CsGe8H in #10
functional: ML-DFT (r2SCAN)
intensity of the strongest IR band: 231 km/mol

CrSr4O7 in #63
functional: ML-r2SCAN and HSE06
intensity of the strongest IR band: 1899 km/mol

Al3B2Te5 in #166
functional: ML-r2SCAN+rVV10 and r2SCAN
intensity of the strongest IR band: 1271 km/mol

AlNbO4 in P2/c
functional: ML-DFT (r2SCAN)
intensity of the strongest IR band: 1359 km/mol

Sr3Np7Mn7Tl7TeSe23 in P21/m
functional: ML-DFT (r2SCAN)
intensity of the strongest IR band: 937 km/mol

Nb2Ir2InSb in I-42d
functional: ML-DFT (r2SCAN)
intensity of the strongest IR band: 1073 km/mol

CoNiSn2F8 in #1
functional: ML-r2SCAN+U+rVV10 and HSE06
intensity of the strongest IR band: 521 km/mol

Eu(SeO3)Cl in #12
functional: ML-DFT (r2SCAN)
intensity of the strongest IR band: 1029 km/mol

La4Fe2AsNO14 in #74
functional: ML-r2SCAN+U and HSE06
intensity of the strongest IR band: 2717 km/mol

Rb2NbF7 in #15
functional: ML-DFT (r2SCAN)
intensity of the strongest IR band: 620 km/mol

K4CaU3O12 in #229
functional: ML-DFT (r2SCAN)
intensity of the strongest IR band: 9174 km/mol

Sr2Ag(PO4)2 in #12
functional: ML-r2SCAN and HSE06
intensity of the strongest IR band: 2517 km/mol